Surrogate-model predictions

ZnSe(110) [F-43m] on an InSe(0001) [R3m] substrate by surrogate r²SCAN+rVV10 -> interface separation energy 0.2 J/m²
PbF2(111) [Fm-3m] on an YVO4(100) [I41/amd] substrate by surrogate r²SCAN+rVV10 -> interface separation energy 0.9 J/m²
Pm-3m ThRh3(110) on P63/mcm Ti5Si3(10-10) by surrogate r²SCAN+rVV10 -> interface separation energy 5.4 J/m²
Nb6C5(110) [C2/m] on a Zr3AlN(010) [Cmcm] substrate by surrogate r²SCAN+rVV10 -> interface separation energy 3.9 J/m²
Pm-3m RuAl(100) on Pnma PtSi(100) by surrogate r²SCAN+rVV10 -> interface separation energy 5.1 J/m²
TiSb2(110) [I4/mcm] on a LaSn3(100) [Pm-3m] substrate by surrogate r²SCAN+rVV10 -> interface separation energy 1.7 J/m²
Co2FeAl(110) [Fm-3m] on a Gd2BiO2(101) [I4/mmm] substrate by surrogate r²SCAN+rVV10 -> interface separation energy 1.7 J/m²
R-3 Mo3Te4(10-11) on Cmmm Ta5B6(010) by surrogate r²SCAN+rVV10 -> interface separation energy 1.5 J/m²
Pd3Sn(110) [Pm-3m] on a BiInO3(100) [Pna21] substrate by surrogate r²SCAN+rVV10 (remark: this method failed a lab check: work of separation) -> interface separation energy 1.5 J/m²
Pm-3m LaMg(110) on Pnnm InS(100) by surrogate r²SCAN+rVV10 (remark: this method failed a lab check: work of separation) -> interface separation energy 2.4 J/m²
Pmmn Cu3Al(001) on P4/mmm FeNi(101) by surrogate r²SCAN+rVV10 -> interface separation energy 3.8 J/m²
ScPd3(110) [Pm-3m] on an Ag2SO4(011) [Fddd] substrate by surrogate r²SCAN+rVV10 (remark: this method failed a lab check: work of separation) -> interface separation energy 2.5 J/m²
Si3N4(10-10) [P31c] on a HgCdTe2(100) [P-4m2] [zincblende (110)] substrate by surrogate r²SCAN+rVV10 -> interface separation energy 0.9 J/m²
P4/mcc NbTe4(111) on R-3 La4Ti3O12(0001) by surrogate r²SCAN+rVV10 (remark: this method failed a lab check: work of separation) -> interface separation energy 0.4 J/m²
I4/mmm MoSi2(101) on P2/c InNbO4(110) by surrogate r²SCAN+rVV10 (remark: this method failed a lab check: work of separation) -> interface separation energy 1.6 J/m²
Pm-3m PrB6(111) on Pm-3m SrMg(111) by surrogate r²SCAN+rVV10 -> interface separation energy 1.7 J/m²